Estimated by a model fitted to DFT

- bixbyite In2O3, C atom occupying an O site paired with Sr at an In site: ML-predicted HSE06 binding energy associated with C_O(+2) + Sr_In(-1) → C_O–Sr_In(+1) 1.08 eV